Rough figures, taken from calculations and perturbed at random.

At the approximate HSE06 level, the pair binding energy (neutral defects, > 0 is attractive) for Sc on Hf's site next to Sc on Hf's site in HfZrO4 (Pc, an ordered alloy) is about 1.05 eV.
We consider the lanthanum–lutetium complex (La_Hf–Lu_Hf) in monoclinic HfO2 (P2_1/c, No. 14) (remark: the host may rearrange around La_Hf–Lu_Hf(0)), for which the approximate HSE06 metastable (0/-1) acceptor level below the conduction band is 3.8 eV.
The conduction-band edge of SnSe2 above that of Mo0.25W0.75S2 that approximate r²SCAN+rVV10 with HSE06 band edges assigns to monolayer SnSe2 stacked on monolayer W0.75Mo0.25S2 is about -1.2 eV.
System: interstitial indium diffusion in rhombohedral AlLaO3 (R-3c, No. 167, q=+1) (remark: r2SCAN's barrier changed by -0.31 eV from the smaller supercell to the larger, so it may not be converged in the cell's size); functional: approximate r²SCAN; upper limit of the migration energy for three-dimensional diffusion: 1.12 eV.
